# Estimates from a network trained on simulations for known or invented materials (not calculations)

Within an ML model of the study of adsorption in HSE06 (starting from r2SCAN+rVV10's structures), the Sr2PbTe3 (1 0 7) surface in Immm is found to have a ΔE_S* (HSE06) of 0.47 eV. Within ML-RPBE, the (110) surface of Y9Cu4P4Ru4 in P-4 is found to have an energy of hydrogen adsorption with the revised Perdew–Burke–Ernzerhof (RPBE) functional of -0.85 eV. Within ML-RPBE, the Al4GaAg2Pd3Pt4 (2 1 3) surface in I4_1/amd is found to have an energy of carbon adsorption with the revised Perdew–Burke–Ernzerhof (RPBE) functional of 3.44 eV. Within an ML model of the study of adsorption in HSE06+D4 (starting from r2SCAN+rVV10's structures), the MgTa2C3 (11-22) surface in P6_3/mcm is found to have a HSE06+D4 adsorption energy of hydrogen of -1.19 eV. Within ML-DFT-r2SCAN, the RaGd2O4 (1 0 0) surface in Pnma is found to have a meta-GGA (r2SCAN) adsorption energy for *O of 1.53 eV. Within an ML model of the study of adsorption in HSE06+D4 (starting from r2SCAN's structures), the Y3Sb2Se (01-12) surface in P-3m1 is found to have a HSE06+D4 adsorption energy of hydrogen of 0.20 eV. the Lu2Pd4SnP3 (1 0 3) surface in P4mm was studied in ML-DFT-r2SCAN, where its meta-GGA (r2SCAN) adsorption energy for *H equals -0.16 eV. The (103) surface of CaYAl6 in P4/mmm was studied in ML-DFT-r2SCAN, where its meta-GGA (r2SCAN) adsorption energy for *H equals -0.55 eV.